non-crystalline aluminum tantalum indium oxide (Al0.44Ta0.31In0.25O1.81)
functional: ML-r2SCAN meta-GGA
remark: a learned potential made the glass
static dielectric constant: 13.4

tetragonal AgFeS2 [I-42d], V_Fe, in the growth limit that most favours this defect
functional: ML-r²SCAN with HSE06 band edges
remark: further charges may be stable
formation energy with Fermi level in mid gap: 1.76 eV

In0.8125Ga0.1875As/In0.6875Al0.3125P on InAs(001)
functional: ML-HSE06+SOC
remark: this method failed a lab check
hole barrier from the first layer into the second: 0.31 eV

ZnSTe (Te fraction 0.8125)/Hg0.25Zn0.75S0.0625Se0.0625Te0.875 interface, strained to ZnTe (001)
functional: ML-HSE06+SOC
remark: this method failed a lab check
electron barrier from the first layer into the second: -0.38 eV